amorphous Y40Si31Al29 oxide | ML-r²SCAN (remark: a learned potential made the glass) | energy of formation per atom: -3.35 eV per atom
non-crystalline 31.4Y2O3·42.9SiO2·11.4Ta2O5·14.3TiO2 | ML-r²SCAN (remark: a learned potential made the glass) | energy of formation per atom: -3.33 eV per atom
non-crystalline Ga18Ge29S53 | ML-r²SCAN+D3 (remark: a learned potential made the glass) | energy of formation per atom: -0.37 eV per atom
amorphous La43Si35Sr14Ti8 oxide | ML-r²SCAN (remark: a learned potential made the glass) | energy of formation per atom: -3.40 eV per atom
amorphous Si51Ta49 oxynitride with 39% N | ML-r²SCAN (remark: a learned potential made the glass) | energy of formation per atom: -2.09 eV per atom
non-crystalline As4Sb15Te70Se11 | ML-r²SCAN+D3 (remark: a learned potential made the glass) | energy of formation per atom: 0.05 eV per atom
amorphous Si85Mg15 oxynitride with 20% N | ML-r²SCAN (remark: a learned potential made the glass) | energy of formation per atom: -2.47 eV per atom
non-crystalline 78.8SiO2·15.2Y2O3·6.1Ta2O5 | ML-r²SCAN (remark: a learned potential made the glass) | energy of formation per atom: -3.12 eV per atom
amorphous Si65Al35 oxynitride with 37% N | ML-r²SCAN (remark: a learned potential made the glass) | energy of formation per atom: -2.20 eV per atom
non-crystalline 51.4SiO2·39.3SrO·9.3Ta2O5 | ML-r²SCAN (remark: a learned potential made the glass) | energy of formation per atom: -3.10 eV per atom
non-crystalline Si0.48Al0.43Sc0.09O1.563N0.118 | ML-r²SCAN (remark: a learned potential made the glass) | energy of formation per atom: -2.90 eV per atom
non-crystalline Si17As35Se48 | ML-r²SCAN+D3 (remark: a learned potential made the glass) | energy of formation per atom: -0.16 eV per atom
non-crystalline Si0.87Al0.06Ti0.07O1.29N0.453 | ML-r²SCAN (remark: a learned potential made the glass) | energy of formation per atom: -2.37 eV per atom
non-crystalline Si9As22S69 | ML-r²SCAN+D3 (remark: a learned potential made the glass) | energy of formation per atom: -0.19 eV per atom
non-crystalline (SiO2)0.876(La2O3)0.084(Al2O3)0.039 | ML-r²SCAN (remark: a learned potential made the glass) | energy of formation per atom: -3.05 eV per atom
non-crystalline Sn17Si11Se42S30 | ML-r²SCAN+D3 (remark: a learned potential made the glass) | energy of formation per atom: -0.31 eV per atom
non-crystalline Y0.56Si0.44O1.188N0.355 | ML-r²SCAN (remark: a learned potential made the glass) | energy of formation per atom: -2.97 eV per atom
non-crystalline Si0.54Mg0.42La0.04O0.967N0.395 | ML-r²SCAN (remark: a learned potential made the glass) | energy of formation per atom: -2.39 eV per atom
amorphous Ti74Ga26 oxide | ML-r²SCAN (remark: a learned potential made the glass) | energy of formation per atom: -2.65 eV per atom
non-crystalline Si0.63Sr0.21Mg0.16O1.145N0.323 | ML-r²SCAN (remark: a learned potential made the glass) | energy of formation per atom: -2.58 eV per atom
non-crystalline Si0.87Sc0.13O1.029N0.604 | ML-r²SCAN (remark: a learned potential made the glass) | energy of formation per atom: -2.22 eV per atom
amorphous Se18As24S58 | ML-r²SCAN+D3 (remark: a learned potential made the glass) | energy of formation per atom: 0.00 eV per atom
non-crystalline (La2O3)0.613(SiO2)0.323(TiO2)0.065 | ML-r²SCAN (remark: a learned potential made the glass) | energy of formation per atom: -3.47 eV per atom
amorphous Si84La16 oxide | ML-r²SCAN (remark: a learned potential made the glass) | energy of formation per atom: -3.04 eV per atom